ML-HSE06+SOC gives the Zn0.3125Cd0.6875Se–In0.6875Al0.0625Ga0.25As0.75P0.25 heterointerface, coherently strained to (001)-oriented InP a predicted bandgap of In0.6875Al0.0625Ga0.25As0.75P0.25 of 0.83 eV.
ML-HSE06+SOC gives Zn0.4375Cd0.5625Se/In0.5Al0.5As on InP(001) a predicted bandgap of In0.5Al0.5As of 1.46 eV.
ML-HSE06+SOC predicts that the Zn0.3125Cd0.6875Se–In0.4375Ga0.5625As0.0625P0.4375Sb0.5 heterointerface, coherently strained to (001)-oriented Zn0.5Mg0.5Se has a predicted bandgap of In0.4375Ga0.5625As0.0625P0.4375Sb0.5 of 0.82 eV.
ML-HSE06+SOC predicts that the In0.125Al0.8125Ga0.0625N–In0.0625Al0.1875Ga0.75N heterointerface, coherently strained to (0001)-oriented Al0.0625Ga0.9375N has a predicted bandgap of In0.0625Al0.1875Ga0.75N of 3.35 eV.
ML-HSE06+SOC predicts that the ZnO–Al0.1875Ga0.8125N heterointerface, coherently strained to (0001)-oriented GaN has a predicted bandgap of Al0.1875Ga0.8125N of 3.36 eV.
ML-HSE06+SOC predicts that In0.5625Ga0.4375As/Al0.625Ga0.375Sb on GaSb(001) has a predicted bandgap of Al0.625Ga0.375Sb of 1.29 eV.
ML-HSE06+SOC gives the Al0.875Ga0.125As–Al0.6875Ga0.3125Sb heterointerface, coherently strained to (001)-oriented AlAs0.5625P0.4375 a predicted bandgap of Al0.6875Ga0.3125Sb of 0.584 eV.
ML-HSE06+SOC predicts that the Zn0.1875Cd0.4375Mg0.375S–MgSe0.6875Te0.3125 heterointerface, coherently strained to (001)-oriented ZnSe0.3125Te0.6875 has a predicted bandgap of MgSe0.6875Te0.3125 of 2.72 eV.